Machine-learning estimates for known or invented materials (not simulated directly)

According to ML-HSE06+SOC, the In₀.₃₁₂₅Al₀.₁₂₅Ga₀.₅₆₂₅P₀.₄₃₇₅Sb₀.₅₆₂₅/In₀.₂₅Ga₀.₇₅P₀.₃₇₅Sb₀.₆₂₅ interface, pseudomorphic on InP(001) (remark: this method failed a lab check) has a conduction-band offset (In₀.₂₅Ga₀.₇₅P₀.₃₇₅Sb₀.₆₂₅ minus In₀.₃₁₂₅Al₀.₁₂₅Ga₀.₅₆₂₅P₀.₄₃₇₅Sb₀.₅₆₂₅) of -0.12 eV.

At the ML-HSE06+SOC level, AlAs0.875P0.125/Al0.5625Ga0.4375As0.1875P0.8125 on GaP(110) (remark: this method failed a lab check) shows a conduction-band offset (Al₀.₅₆₂₅Ga₀.₄₃₇₅As₀.₁₈₇₅P₀.₈₁₂₅ minus AlAs₀.₈₇₅P₀.₁₂₅) of 0.30 eV.

At the ML-HSE06+SOC level, the CdTe/InₓAl₁₋ₓSb (x = 0.875) interface, pseudomorphic on CdTe(001) (remark: this method failed a lab check) shows a conduction-band offset (In₀.₈₇₅Al₀.₁₂₅Sb minus CdTe) of -0.32 eV.

At the ML-HSE06+SOC level, the In₀.₈₁₂₅Ga₀.₁₈₇₅As₀.₈₁₂₅Sb₀.₁₈₇₅/CdTe interface, pseudomorphic on GaSb(110) (remark: this method failed a lab check) shows a conduction-band offset (CdTe minus In₀.₈₁₂₅Ga₀.₁₈₇₅As₀.₈₁₂₅Sb₀.₁₈₇₅) of 1.07 eV.